| crystal | symmetry | theory | bulk modulus B0 [GPa] |
|---|---|---|---|
| Au₇Si | Fm3̄m | ML-r2SCAN | 146 |
| LiMo₃Al₄ | Pc | ML-r2SCAN | 144 |
| Pt₃Si₄ | C2/m | ML-r2SCAN | 175 |
| Ca₂AlLiO₆ | P2₁/c | ML-r2SCAN+U | 123 |
| Si₇Au₁₉ | P3̄m1 | ML-r2SCAN | 124 |
| Pa₃SbN₄ | Ama2 | ML-r2SCAN | 146 |
| Ca₅TaGa₂FeGe₆ | P6̄m2 | ML-r2SCAN | 64 |
| Mg₃Bi₄Si₂ | P1̄ | ML-r2SCAN+rVV10 | 36.5 |